A fitted model's guesses (not simulated directly):

With ML-r2SCAN+rVV10, we obtain for I4/mmm TaNi2(001) on P42/mnm MnF2(101) (remark: this method failed a lab check) a W_sep of 1.41 J m-2.
With ML-r2SCAN+rVV10, we obtain for a ScS (100) [Fm-3m]/K2Te (111) [Fm-3m] junction (remark: this method failed a lab check) a W_sep of 0.25 J m-2.
Calculations on P63/mmc NiAs(10-10) on P42/mnm MoO2(101) with ML-r2SCAN+rVV10 (remark: this method failed a lab check) yield a W_sep of 1.20 J m-2.
Calculations on a ZrS2 (0001) [P-3m1]/TiN (100) [Fm-3m] junction with ML-r2SCAN+rVV10 (remark: this method failed a lab check) yield a W_sep of 1.05 J m-2.